These calculated values have been blurred a little, so none is exact.

The (0/+) thermodynamic transition level above the valence band edge obtained with approximate r2SCAN for the C-S pair (C_{B}–S_{N}) in BN (F-43m) (remark: C_B–S_N(0) can rearrange into a lower defect; C_B–S_N can rearrange into a lower defect) is 3.46 eV.
Note that the approximate PBE0 (+/2+) thermodynamic transition level above the valence band edge for the S-O pair (S_{O}–O_{i}) in α-quartz SiO2 (P3_221) (remark: S_O–O_i(+2) has rearranged away from the named sites; the host may rearrange around S_O–O_i(+2)) is 1.49 eV.
System: O vacancy in hexagonal La2O3 (P-3m1); functional: approximate PBE0; (+/2+) thermodynamic transition level above the valence band edge: about 4.07 eV.
If you need the (3−/2−) thermodynamic transition level above the valence band edge for the C-vacancy pair (C_{N}–V_{N}) in sinoite (Si2N2O) (remark: C_N–v_N can rearrange into a lower defect; at or just beyond a band edge in HSE06), approximate HSE06 gives 7.02 eV.
The approximate HSE06 value of the (−/0) thermodynamic transition level above the valence band edge for the Ca-In pair (Ca_{Hf}–In_{Hf}) in baddeleyite-type HfO2 (remark: the host may rearrange around Ca_Hf–In_Hf(0); the host may rearrange around Ca_Hf–In_Hf(-1)) is 0.83 eV.
For a system consisting of Ag on Zn's site next to a vacancy of O in wurtzite ZnO (P63mc), the approximate HSE06 (+/2+) thermodynamic transition level above the valence band edge is 0.4 eV.
At the approximate r2SCAN level, the (−/0) thermodynamic transition level above the valence band edge for a vacancy on the B sublattice (V_{B}) in BN (F-43m) is about 2.0 eV.
Q: What is the approximate r2SCAN (0/+) thermodynamic transition level above the valence band edge for the Ca-Ti pair (Ca_{Zr}–Ti_{Zr}) in monoclinic ZrO2 (P2_1/c) (remark: the host may rearrange around Ca_Zr–Ti_Zr(+1); a lower state of Ca_Zr–Ti_Zr(+1) may be missing; the host may rearrange around Ca_Zr–Ti_Zr(0))? A: -0.16 eV.
Q: What is the approximate PBE0 (0/+) thermodynamic transition level above the valence band edge for the Fe-Sn pair (Fe_{Ga}–Sn_{Ga}) in monoclinic Ga2O3? A: about 3.9 eV.
For the Ti-vacancy pair (Ti_{Si}–V_{N}) in β-Si3N4, approximate HSE06 gives the (−/0) thermodynamic transition level above the valence band edge as about 2.88 eV.
For the (2−/+) thermodynamic transition level above the valence band edge of the In-N pair (In_{Hf}–N_{O}) in monoclinic HfO2, approximate PBE0 yields about 2.44 eV.
Approximate r2SCAN predicts the (0/+) thermodynamic transition level above the valence band edge for Mg on Ge's site in α-quartz GeO2 (P3121) (remark: the host may rearrange around Mg_Ge(0); the host may rearrange around Mg_Ge(+1)) to be 0.82 eV.
The approximate r2SCAN value of the (0/+) thermodynamic transition level above the valence band edge for Al on B's site next to Al on B's site in h-BN (P63/mmc) (remark: Al_B–Al_B(0) has rearranged away from the named sites) is 0.12 eV.
The table lists the approximate PBE0 (2−/0) thermodynamic transition level above the valence band edge for the Mg-Mg pair (Mg_{Hf}–Mg_{Hf}) in HfZrO4 (Pc, ordered mixed crystal) (remark: the host may rearrange around Mg_Hf–Mg_Hf(0); the host may rearrange around Mg_Hf–Mg_Hf(-2)) as 2.02 eV.
Entry for O on P's site in zinc-blende GaP (F-43m): approximate HSE06 (−/0) thermodynamic transition level above the valence band edge = 1.5 eV.
Note that the approximate r2SCAN (4−/2−) thermodynamic transition level above the valence band edge for a vacancy on the O sublattice (V_{O}) in α-BeO (remark: some electrons of v_O(-4) may be the host's own; v_O(-4) has rearranged away from the named sites; v_O(-4) may not be converged; the host may rearrange around v_O(-4)) is 7.99 eV.
Question: For the Se-vacancy pair (Se_{Si}–V_{Si}) in Si, what is the (0/+) thermodynamic transition level above the valence band edge in approximate r2SCAN? Answer: 0.3 eV.
What does approximate HSE06 give for the (3+/5+) thermodynamic transition level above the valence band edge of the S-Ta pair (S_{O}–Ta_{Hf}) in baddeleyite-type HfO2 (remark: S_O–Ta_Hf(+5) may not be converged; the host may rearrange around S_O–Ta_Hf(+5); a level of S_O–Ta_Hf may be missing)? about 1.68 eV.
